ML-DFT (r2SCAN) predicts that ZrNiAuHf in F-43m has a daylight transmission at 10 nm thickness of 39 %.
ML-r2SCAN+rVV10 predicts that rhombohedral InSiTe3 in #148 (temperature: 300 K) has an off-diagonal contribution to lattice thermal conductivity in percent of 5.
ML-DFT (r2SCAN) predicts that hexagonal Ba2ZrTiIn4Pd3Au in #187 has a CIELAB lightness of 77.
ML-r2SCAN+rVV10, against HSE06's band edges gives a chlorine interstitial defect (Cl_i) in monoclinic pentasulfur hexanitride in #15 a min(ET − EV, EC − ET) for the deepest defect level of 1.3 eV.
ML-DFT (r2SCAN) predicts that monoclinic Li2Nb4O11 in #9 has a max. phononic bandgap width of 54 1/cm.
ML-r2SCAN+rVV10 gives triclinic C6H15BaO13As3 in #2 a single-crystal elastic constant C33 of 47 GPa.
ML-DFT (r2SCAN) gives hexagonal SrYSi4N7 in #186 an E_coh of 5.9 eV per atom.
ML-r2SCAN+U predicts that monoclinic ZrTiVO6 in #14 has a net magnetization of 0.12 T.